At the ML-r²SCAN level, the Ge(111)/NiAs$_2$ interface shows an interface energy of 0.81 J/m².
According to ML-r²SCAN, the BP(001)/Au$_2$Bi interface has an interface energy of 0.71 J/m².
According to ML-r²SCAN, the diamond(111)/RuB$_2$ interface has an interface energy of 3.56 J/m².
According to ML-r²SCAN, the InAs(100)/ScGa$_2$ interface has an interface energy of 0.21 J/m².
According to ML-r²SCAN, the AlN(000$\bar{1}$)/TiCo$_2$Ga interface has an interface energy of 2.44 J/m².
According to ML-r²SCAN, the CdSe(000$\bar{1}$)/MgAg interface has an interface energy of -0.40 J/m².
At the ML-r²SCAN level, the AlN(000$\bar{1}$)/Ni$_3$Ga interface shows an interface energy of 2.16 J/m².